Machine-learning estimates, not calculations

P63/mmc Zr(0001) on I41/amd Mo2N(101) by estimated r2SCAN+rVV10 → work of separation 4.5 J/m²